Compound, Functional, Remark, Interfacial work of separation [J/m^2]
Pbam Ca2SnO4(010) on P21/c Ag2SiS3(10-1), ML-r2SCAN+rVV10, this method failed a lab check, 1.03
AlN(10-10) covered by Zr₂Si(001), ML-r2SCAN+rVV10, this method failed a lab check, 2.86
VNi₃(001) covered by NbAu₂(11-20), ML-r2SCAN+rVV10, this method failed a lab check, 4.74
Sb₂Te(0001) covered by PbTe(100), ML-r2SCAN+rVV10, this method failed a lab check, 0.42
"CaZn₂P₂(0001) covered by TiTe₂(0001), fit 2", ML-r2SCAN+rVV10, this method failed a lab check, 0.48
NdB₆(111) covered by Nb₅Se₄(110), ML-r2SCAN+rVV10, this method failed a lab check, 0.99
Cc Cu2SnS3(010) on C2/m TaAs2(100), ML-r2SCAN+rVV10, this method failed a lab check, 1.44
CuMnAs(001) covered by rhombohedral Ga₂O₃(01-12), ML-r2SCAN+rVV10, this method failed a lab check, 1.89
P21/c As2Se3(010) on F-43m HfPdSn(110), ML-r2SCAN+rVV10, this method failed a lab check, 1.71
Ba₃SnO(100) covered by Ta₂Ni(101), ML-r2SCAN+rVV10, this method failed a lab check, 2.26
Pnma SrCO3(001) on Fd-3m Si(100), ML-r2SCAN+rVV10, this method failed a lab check, 0.67
MgSe(100) covered by P(010), ML-r2SCAN+rVV10, this method failed a lab check, 0.33
P63/mmc Hf(10-10) on R-3m CuInO2(01-12), ML-r2SCAN+rVV10, this method failed a lab check, 3.94
RuGa₂(010) covered by Ba₂NF(0001), ML-r2SCAN+rVV10, this method failed a lab check, 1.08
"Ba₂ZnN₂(001) covered by TaNi₂(001), fit 3", ML-r2SCAN+rVV10, this method failed a lab check, 1.65
CaMg₂As₂(10-11) covered by NaMgAs(101), ML-r2SCAN+rVV10, this method failed a lab check, 0.89